Estimated by a model fitted to DFT

- trigonal Sb₂Te(0001)/cubic ScSe(100) stack: ML-predicted r2SCAN+rVV10 interfacial work of separation 0.69 J/m²
- rhombohedral BiFeO₃(112̄0)/cubic ThO₂(110) stack: ML-predicted r2SCAN+rVV10 interfacial work of separation 1.67 J/m²
- cubic LaTe(100)/cubic MgSe₂(100) stack: ML-predicted r2SCAN+rVV10 (remark: this method failed a lab check: work of separation) interfacial work of separation 1.63 J/m²
- monoclinic Ta₂Te₃(201̄)/orthorhombic Pt₂Ge₃(201) stack: ML-predicted r2SCAN+rVV10 interfacial work of separation 0.7 J/m²
- CsCl-type TbMg(110)/cubic NbRuSb(110) stack: ML-predicted r2SCAN+rVV10 (remark: this method failed a lab check: work of separation) interfacial work of separation 2.64 J/m²
- chalcopyrite CuBS₂(110)/orthorhombic GeS(100) stack: ML-predicted r2SCAN+rVV10 interfacial work of separation 0.38 J/m²
- hexagonal Tc(101̄1)/tetragonal MoO₂(001) stack: ML-predicted r2SCAN+rVV10 interfacial work of separation 3.09 J/m²
- P-43m Cu3TaSe4(100) on Fd-3m Co3O4(100): ML-predicted r2SCAN+rVV10 interfacial work of separation 1.37 J/m²
- L12 TmIn₃(100)/SiC(100) (F4̄3m) stack: ML-predicted r2SCAN+rVV10 (remark: this method failed a lab check: work of separation) interfacial work of separation 3.73 J/m²
- monoclinic Cu₆Sn₅(110)/cubic TaIr₃(110) stack: ML-predicted r2SCAN+rVV10 interfacial work of separation 4.05 J/m²
- K(110) on a Ti₂N(101) substrate: ML-predicted r2SCAN+rVV10 (remark: this method has passed no lab check, and failed one on pairs that react) interfacial work of separation 0.78 J/m²
- Mg(0001) on a Na₂O(110) substrate: ML-predicted r2SCAN+rVV10 (remark: this method failed a lab check: a work of adhesion's change between two substrates) interfacial work of separation 1.02 J/m²
- full-Heusler Co₂FeAl(110)/cubic ScAuSn(110) stack: ML-predicted r2SCAN+rVV10 (remark: this method failed a lab check: work of separation) interfacial work of separation 3.04 J/m²
- C2/c Cu6Sn5(001) on P-421c Pd4Se(110): ML-predicted r2SCAN+rVV10 interfacial work of separation 3.2 J/m²
- cubic Laves phase ScNi₂(111)/cubic Ir(111) stack: ML-predicted r2SCAN+rVV10 interfacial work of separation 5.18 J/m²
- Cmcm Pd3Te2(110) on Pm-3m HfIr3(100): ML-predicted r2SCAN+rVV10 interfacial work of separation 3.68 J/m²
- TiSi₂(021) (Cmcm)/monoclinic HfS₃(001) stack: ML-predicted r2SCAN+rVV10 (remark: this method failed a lab check: work of separation) interfacial work of separation 0.82 J/m²
- Re(0001) on a Ta₂O₅(111) substrate: ML-predicted r2SCAN+rVV10 (remark: this method failed a lab check: a work of adhesion's change between two substrates) interfacial work of separation 1.4 J/m²
- CuAu(101) on WB(110) (α-MoB structure): ML-predicted r2SCAN+rVV10 (remark: this method has passed no lab check, and failed one on pairs that react) interfacial work of separation 2.7 J/m²
- tetragonal Hf₂Ge(211)/cubic TiN(100) stack: ML-predicted r2SCAN+rVV10 interfacial work of separation 2.27 J/m²
- tetragonal TiAl₃(101)/cubic LiCl(100) stack: ML-predicted r2SCAN+rVV10 (remark: this method failed a lab check: work of separation) interfacial work of separation 0.38 J/m²
- trigonal TiS₂(0001)/rhombohedral Sr₂NI(0001) stack: ML-predicted r2SCAN+rVV10 interfacial work of separation 0.15 J/m²
- P42/mmc PtS(001) on Fm-3m SrTe(100): ML-predicted r2SCAN+rVV10 interfacial work of separation 0.39 J/m²
- Fm-3m TaC(100) on P63mc CdS(11-20): ML-predicted r2SCAN+rVV10 (remark: this method failed a lab check: work of separation) interfacial work of separation 0.93 J/m²
- tetragonal Pt₂Si(101)/face-centered cubic Pt(100) stack: ML-predicted r2SCAN+rVV10 interfacial work of separation 3.43 J/m²
- cubic Nb₃Pt(111)/rhombohedral GeSb₂Te₄(0001) stack: ML-predicted r2SCAN+rVV10 (remark: this method failed a lab check: work of separation) interfacial work of separation 2.81 J/m²
- hexagonal NbN(101̄1)/cubic PdCu₃(110) stack: ML-predicted r2SCAN+rVV10 interfacial work of separation 3.75 J/m²
- Ce(111) on V2C(110) (ζ-Fe2N structure): ML-predicted r2SCAN+rVV10 (remark: this method has passed no lab check, and failed one on pairs that react) interfacial work of separation 3.31 J/m²
- P4/mmm FeNi(101) on Fm-3m CeO2(111): ML-predicted r2SCAN+rVV10 (remark: this method failed a lab check: work of separation) interfacial work of separation 2.19 J/m²
- cubic Mo₃Si(111)/rhombohedral Y₂C(0001) stack: ML-predicted r2SCAN+rVV10 interfacial work of separation 3.14 J/m²
- chalcopyrite AgAlTe₂(110)/cubic CsBr(110) stack: ML-predicted r2SCAN+rVV10 interfacial work of separation 0.24 J/m²
- In(101) on a B-terminated NbB₂(0001) substrate: ML-predicted r2SCAN+rVV10 (remark: this method has passed no lab check, and failed one on pairs that react) interfacial work of separation 1.79 J/m²